Machine-learning estimates, not calculations

{"compound": "antifluorite Rh2P (110)/α-Al (110) junction", "method": "ML-predicted r2SCAN+rVV10", "interface separation energy [J m⁻²]": 3.32}
{"compound": "Ba (110) on Li3PO4 (010)", "method": "ML-predicted r2SCAN+rVV10", "remark": "this method failed a lab check: a work of adhesion's change between two substrates", "work of interfacial separation per unit area [J m⁻²]": 0.48}
{"compound": "P4/mmm NbRu(101) on Pbam Ti9Se2(010)", "method": "ML-predicted r2SCAN+rVV10", "interface separation energy [J m⁻²]": 3.25}
{"compound": "cubic ZrMo2 (111)/cubic Cu3Au (111) junction", "method": "ML-predicted r2SCAN+rVV10", "interface separation energy [J m⁻²]": 3.89}
{"compound": "face-centered cubic Ag (110)/β-BaCu4S3 (011) junction", "method": "ML-predicted r2SCAN+rVV10", "remark": "this method failed a lab check: work of separation", "interface separation energy [J m⁻²]": 1.14}
{"compound": "cubic TiN (100)/monoclinic Nb2Se (001) junction", "method": "ML-predicted r2SCAN+rVV10", "interface separation energy [J m⁻²]": 1.18}
{"compound": "Cmcm YGe(010) on P42/mnm ZnF2(101)", "method": "ML-predicted r2SCAN+rVV10", "remark": "this method failed a lab check: work of separation", "interface separation energy [J m⁻²]": 1.72}
{"compound": "Cmc21 Rb2Se3(110) on R-3 YI3(0001)", "method": "ML-predicted r2SCAN+rVV10", "interface separation energy [J m⁻²]": 0.17}
{"compound": "rhombohedral B13C2 (0001)/tetragonal CuAu (001) junction", "method": "ML-predicted r2SCAN+rVV10", "interface separation energy [J m⁻²]": 3.39}
{"compound": "orthorhombic ScGe (010)/cubic CuBr (110) junction", "method": "ML-predicted r2SCAN+rVV10", "remark": "this method failed a lab check: work of separation", "interface separation energy [J m⁻²]": 1.12}
{"compound": "P63/mmc Lu(10-11) on Im-3m Nb(110)", "method": "ML-predicted r2SCAN+rVV10", "interface separation energy [J m⁻²]": 3.21}
{"compound": "CuAu-type NbIr (110)/monoclinic Nb6C5 (021) junction", "method": "ML-predicted r2SCAN+rVV10", "interface separation energy [J m⁻²]": 4.55}
{"compound": "Fm-3m Pt(111) on P4/mmm K2PdCl4(100)", "method": "ML-predicted r2SCAN+rVV10", "remark": "this method failed a lab check: work of separation", "interface separation energy [J m⁻²]": 0.36}
{"compound": "Pd (111) on Ta2B (101)", "method": "ML-predicted r2SCAN+rVV10", "remark": "this method has passed no lab check, and failed one on pairs that react", "work of interfacial separation per unit area [J m⁻²]": 4.91}
{"compound": "tetragonal Hf5Te4 (100)/orthorhombic LiC (011) junction", "method": "ML-predicted r2SCAN+rVV10", "remark": "this method failed a lab check: work of separation", "interface separation energy [J m⁻²]": 0.23}
{"compound": "B2 SmRh (111)/cubic ZrRu (100) junction", "method": "ML-predicted r2SCAN+rVV10", "interface separation energy [J m⁻²]": 3.95}